Learned estimates of DFT results for possibly hypothetical materials.

ML-HSE gives the (100) surface of As2TeS2 (C2/m) (from the bulk band edges) an ionization potential of 5.39 eV. ML-r²SCAN gives a neutral Te vacancy in Ag2ZnSnTe4 (I-42m) (Te-rich) a defect formation energy of 1.48 eV.